Formula  Symmetry  Method  Hole mass [m_e]
C₁₈H₁₀Ba₂TiO₁₄  P1̄, triclinic  ML-r2SCAN+rVV10  12.5
Rb₇Nb₇V₃CrO₃₀  Cmcm, orthorhombic  ML-DFT-r2SCAN  21.7